Machine-learning estimates for real and hypothetical materials:

[ML-r2SCAN] monoclinic LiCa2SiN3(001) surface (space group P2_1/c): valence band maximum below the vacuum level = 2.79 eV
[ML-r2SCAN+rVV10 with HSE06 band edges] F-43m CdSe(110) on P-1 HfZrO4(001) [baddeleyite (001)]: valence band discontinuity ΔE_v (positive if higher in CdSe) = 2.07 eV
[ML-r2SCAN] amorphous As30Te43S20Se7 (remark: a learned potential made the glass): static dielectric constant ε_0 = 19.7
[ML-r2SCAN] crystalline NbZrN2 gate electrode on a-Al2O3 (remark: a learned potential made the glass): unrelaxed work of separation = 1.16 J m-2
[ML-r2SCAN with HSE06's shift] a-Ag0.14Te0.59S0.27 (remark: a learned potential made the glass; this method failed a lab check): estimated optical gap E_opt from Tauc extrapolation = 0.41 eV
[ML-r2SCAN+U and HSE06] tetragonal Mg6NiMnO8 (space group P4/mmm): static relative permittivity = 11.0
[ML-r2SCAN] Tl2BeSiTe4 (space group I-42m), neutral Tl vacancy, Tl-rich: ΔE_f = 0.77 eV
[ML-HSE06] triclinic Sc2SnSe5(01-1) surface (space group P-1), from the bulk band edges: valence band maximum below the vacuum level = 6.09 eV
[ML-r2SCAN] ZrAgSn3 (space group I4mm): intrinsic resistivity at 300 K = 29.0 micro-ohm cm
[ML-DD-RSH-CAM] monoclinic C5H9NO4 (space group Cm), point defect Br_{O} (remark: further charges may be stable): transition level ε(0/-) measured from the VBM = 6.59 eV
[ML-HSE06] rhombohedral CaHfN2(0001) surface (space group R-3m), from the bulk band edges: valence band maximum below the vacuum level = 1.99 eV
[ML-r2SCAN+rVV10 with HSE06 band edges] indium antimonide (110)/rhombohedral bismuth sulfide (0001) interface: valence band discontinuity ΔE_v (positive if higher in InSb) = 1.49 eV
[ML-r2SCAN] amorphous Si72C28 at 2.475 g/cm³ (remark: a learned potential made the glass): static dielectric constant ε_0 = 17.3
[ML-r2SCAN] Ti0.55Zr0.23Pb0.06B0.16 metallic glass (remark: a learned potential made the glass; the modulus is about 15% above a fully relaxed glass's): Young's modulus = 96 GPa
[ML-r2SCAN+rVV10] a-Ga0.64B0.26Al0.1O1.5 (remark: a learned potential made the glass): mass density ρ_m = 4.26 g cm⁻³
[ML-HSE06] Sr4BiPNi (space group I4mm), (101) surface, from the bulk band edges: valence band maximum below the vacuum level = 2.67 eV